A fitted model's guesses for known or invented materials (not simulated directly)

According to ML-r²SCAN+rVV10 shifted to the HSE06 gap, BiSiSbS2 [P2/m] has an E_onset (direct absorption, α = 1/μm) of 1.15 eV.